README: all listed values are machine-learned estimates of what the stated method would give and should not be cited as calculations or measurements. Some random noise has been added.

For the relaxed separation work for Ag(111) in contact with B-terminated aluminium diboride-type TiB₂(0001) across an interface containing P at an areal density of 10.8 nm^-2 (remark: not checked against measurements), the ML-predicted r²SCAN value is about 0.94 J m-2.
ML-predicted r²SCAN | Sn-terminated 211 MAX-type Zr₂SnC(0001) covered first with 5.6 atoms/nm² of O and then with Na(110) (remark: not checked against measurements) | relaxed separation energy per unit area | 0.8 J m-2
For the interfacial work of separation for a layer of Be(0001) on a substrate of Ti-terminated aluminium diboride-type TiB₂(0001) with C at 6.3 atoms per nm² sandwiched between them (remark: not checked against measurements), the ML-predicted r²SCAN value is 4.59 J m-2.
When an overlayer of Pt(111) on fluorite-type PbF₂(111) with O at 1/4 monolayer coverage at the buried interface (remark: this method failed a lab check: a work of adhesion's change between two substrates) is treated with ML-predicted r2SCAN+rVV10, the relaxed work of separation (cost per unit area of detaching the film, with the impurity on the more favourable face) is about 0.7 J m-2.
The entry for an interface holding an amount of N equivalent to 0.86 ML between Bi(0001) and MnP-type PtSi(111) (remark: not checked against measurements) records the ML-predicted r²SCAN relaxed interfacial work of separation as 0.40 J m-2.
With the ML-predicted r2SCAN+rVV10 functional, the interfacial work of separation for the CuAu(101)/anti-CdI2-type Nb₂C(01-11) junction incorporating O at an areal density of 3.8 nm^-2 (remark: this method has passed no lab check, and failed one on pairs that react) works out to 1.4 J m-2.
The table lists the ML-predicted r2SCAN+rVV10 interfacial work of separation for the interface between TiN(001) and La-terminated X1 oxyorthosilicate-type La₂SiO₅(010) containing 8.1 atoms of F per square nanometre (remark: this method failed a lab check: a work of adhesion's change between two substrates) as 1.7 J m-2.
Evaluating the relaxed adhesion energy (work per area to split the interface, minimized over which surface keeps the impurity) for the Cu(111)/B-terminated CuAl2-type Mo₂B(001) interface with 1.4e15 atoms/cm² of F (remark: not checked against measurements) with ML-predicted r²SCAN gives about 0.1 J m-2.
Estimated work of separation for an overlayer of Bi(0001) on Ti-terminated aluminium diboride-type TiB₂(0001) with 13.4 atoms/nm² of Si at the buried interface (remark: this method has passed no lab check, and failed one on pairs that react) (ML-predicted r2SCAN+rVV10): about 0.7 J m-2.
Modelling a layer of Mo(110) on a substrate of rock salt-type CaO(110) with a sheet density of 9.3e14 Cl atoms per cm² sandwiched between them (remark: not checked against measurements) with ML-predicted r²SCAN, one finds that the relaxed separation energy per unit area is 0.59 J m-2.
Turning to Cu(111) in contact with rock salt-type LiF(110) across an interface containing a sheet density of 1.1e15 H atoms per cm² (remark: not checked against measurements), the ML-predicted r²SCAN relaxed work of adhesion amounts to 0.11 J m-2.
The ML-predicted r²SCAN film-substrate work of separation (including relaxation, with the impurity remaining on the surface where it is more stable) for the Au(111)/HfO₂(-111) (baddeleyite type) boundary decorated with F at 10.3 atoms per nm² (remark: not checked against measurements) is 1.5 J m-2.
In this work, the work of separation (relaxed, with the impurity staying on whichever surface gives the lower energy) for Sn(100) deposited over S at 3.3 atoms per nm² on wolframite-type ZnWO₄(010) (remark: this method failed a lab check: a work of adhesion's change between two substrates) at the ML-predicted r2SCAN+rVV10 level is 0.6 J m-2.
